Machine-learning estimates, not calculations

Formula & Theory & Remark & Work of separation [J/m²] \\
\hline
Ru$_4$Si$_3$(001) deposited on LaCuO$_3$(11$\bar{2}$0) & estimated r²SCAN+rVV10 & - & 3.6 \\
Th(110) deposited on Cu$_2$CdSnTe$_4$(001) & estimated r²SCAN+rVV10 & this method failed a lab check: work of separation & 2.28 \\
Co$_2$MnGa(110) deposited on YbSi$_2$(10$\bar{1}$1) & estimated r²SCAN+rVV10 & - & 2.97 \\
CuScS$_2$(11$\bar{2}$0) deposited on MoSe$_2$(0001) & estimated r²SCAN+rVV10 & - & 0.41 \\
Li$_2$S(110) deposited on RuP$_2$(101) & estimated r²SCAN+rVV10 & - & 0.92 \\
R-3m Al4C3(0001) on P3121 Se(10-10) & estimated r²SCAN+rVV10 & - & 0.46 \\
AlSb(111)A deposited on BaMg$_2$Bi$_2$(0001) & estimated r²SCAN+rVV10 & - & 0.91 \\
Fe(100) deposited on Nb$_3$B$_2$(100) & estimated r²SCAN+rVV10 & - & 4.86 \\
Na$_2$HgO$_2$(110) deposited on HoAuSn(110) & estimated r²SCAN+rVV10 & - & 1.43 \\
BaI$_2$(100) deposited on KLaO$_2$(10$\bar{1}$4) & estimated r²SCAN+rVV10 & - & 0.31 \\
Pd$_4$Se(100) deposited on ZrRh$_3$(110) & estimated r²SCAN+rVV10 & - & 4.17 \\
P63/mmc AuSn(0001) on Fm-3m CoSi2(111) & estimated r²SCAN+rVV10 & - & 2.23 \\
SrO(100) deposited on ZnF$_2$(100) & estimated r²SCAN+rVV10 & - & 0.68 \\
Sc$_3$InN(100) deposited on TiPtSn(100) & estimated r²SCAN+rVV10 & this method failed a lab check: work of separation & 2.72 \\
P63/mmc Hf(10-10) on Fd-3m YRh2(110) & estimated r²SCAN+rVV10 & - & 4.53 \\
LuS(100) deposited on ZrGe(010) & estimated r²SCAN+rVV10 & - & 1.67 \\
WC(11$\bar{2}$0) deposited on CuSe$_2$(010) & estimated r²SCAN+rVV10 & - & 2.4 \\
TaB$_2$(10$\bar{1}$1) deposited on TaN(10$\bar{1}$1) (P$\bar{6}$2m) & estimated r²SCAN+rVV10 & - & 2.96 \\
Fm-3m Th(111) on Pm-3m ZrIr3(111) & estimated r²SCAN+rVV10 & - & 4.06 \\
PtSn$_2$(110) deposited on tetragonal YSi$_2$(103) & estimated r²SCAN+rVV10 & - & 1.25 \\
Ta$_2$Ni(211) deposited on ScS(100) & estimated r²SCAN+rVV10 & - & 2.4 \\
IrO$_2$(110) deposited on NiSb$_2$(101) & estimated r²SCAN+rVV10 & - & 1.91 \\
CoGa$_3$(111) deposited on LaGa$_2$(0001) & estimated r²SCAN+rVV10 & - & 2.57 \\
ZrCoBi(100) deposited on cubic CdS(100) & estimated r²SCAN+rVV10 & - & 1.89 \\